ML-r²SCAN predicts that the (001) surface of TiAg5Hg (space group P4/nmm) has a surface energy σ of 0.75 J/m².

ML-r²SCAN predicts that the (010) face of monoclinic GeCO4 (space group P2_1/c) has a surface energy σ of 0.48 J/m².

ML-r²SCAN predicts that the (121) surface of Sr3CoNbN4 (space group Pnna) has a surface energy σ of 0.96 J/m².

ML-r²SCAN predicts that the (001) face of tetragonal ScGa2P2 (space group I4/mmm) has a surface energy σ of 0.42 J/m².

ML-r²SCAN predicts that the (210) surface of Tm4MoN4 (space group I4/m) has a surface energy σ of 1.46 J/m².

ML-r²SCAN gives the (0001) face of hexagonal Nb3Ta4N5 (space group P-6m2) a surface energy σ of 2.79 J/m².

ML-r²SCAN predicts that the (121) surface of CeMnFeB6 (space group Imm2) has a surface energy σ of 2.17 J/m².

ML-r²SCAN predicts that the (10-11) face of trigonal V12CoTc2Ru (space group P-3m1) has a surface energy σ of 3.20 J/m².

ML-r2SCAN+rVV10 gives the (131) surface of Pb5ZrSn4O15 (space group Cmm2) a surface energy σ of 1.23 J/m².

ML-r²SCAN predicts that the (001) face of tetragonal SeO2 (space group P-42_1m) has a surface energy σ of 0.19 J/m².

ML-r²SCAN predicts that the (33-1) face of monoclinic CaNd2Al2O7 (space group Cc) has a surface energy σ of 1.52 J/m².

ML-r²SCAN gives the (031) face of orthorhombic WNiB2 (space group Amm2) a surface energy σ of 2.44 J/m².

ML-r²SCAN predicts that the (10-10) face of hexagonal Cu15Si9O (space group P6_3mc) has a surface energy σ of 1.02 J/m².

ML-r²SCAN predicts that the (11-20) surface of Ca2IrZn (space group R3m) has a surface energy σ of 0.74 J/m².

ML-PBEsol gives the (10-14) surface of La2PS (space group R-3m) a surface energy σ of 0.70 J/m².

ML-r²SCAN gives the (010) face of triclinic AgCd3GaS5 (space group P1) a surface energy σ of 0.39 J/m².

ML-r²SCAN gives the (1-10) surface of BaHgP2O7 (space group P-1) a surface energy σ of 0.41 J/m².

ML-r²SCAN predicts that the (110) face of cubic Ba2BiPaO6 (space group Fm-3m) has a surface energy σ of 0.76 J/m².

ML-r²SCAN gives the (0001) face of hexagonal YGaPt (space group P-62m) a surface energy σ of 1.53 J/m².

ML-r2SCAN+rVV10 gives the (213) surface of NaLiSr4Sb2O2 (space group I4/mmm) a surface energy σ of 0.92 J/m².

ML-r2SCAN+U+rVV10 predicts that the (11-23) face of rhombohedral NiSiO3 (space group R-3) has a surface energy σ of 1.68 J/m².

ML-r2SCAN+rVV10 predicts that the (130) face of triclinic Au3(PO2)4(PO3)16As (space group P-1) has a surface energy σ of 0.35 J/m².

ML-r²SCAN gives the (20-1) surface of Mg3Ga4O9 (space group C2/m) a surface energy σ of 1.04 J/m².

ML-r²SCAN gives the (230) face of orthorhombic Ni3AlPTe3 (space group Pmn2_1) a surface energy σ of 0.35 J/m².